Surrogate-model predictions:

Formula	Symmetry	Functional	Result
YbCoSn	P-62m	ML-r2SCAN meta-GGA	v_m 2.28 km s⁻¹
Ba3Ag6In5	Immm	ML-r2SCAN meta-GGA	maximum Drude plasma frequency 3.87 eV
tantalum oxytrifluoride (TaOF3)	P-42_1m	ML-r2SCAN+rVV10 shifted to the HSE06 gap	constringence 41.9
Al2Zn7Cr	P-4m2	ML-r2SCAN meta-GGA	minimum reflectance of the dip 67.4 %
Ba2Pd3ZnSb4	P-4m2	ML-r2SCAN+rVV10	imaginary dielectric function ε_2 (interband only) at 0.5 eV 60
MgGaBi	F-43m	ML-r2SCAN+rVV10	average volume per atom 26.5 Å^3/atom
Y2MnSi6Pt	Cmmm	ML-r2SCAN meta-GGA	imaginary dielectric function ε_2 (interband only) at 5 eV 10.6
Y4Bi2AsO	P2/m	ML-r2SCAN+rVV10	intensity reflection coefficient at 550 nm 35.7 %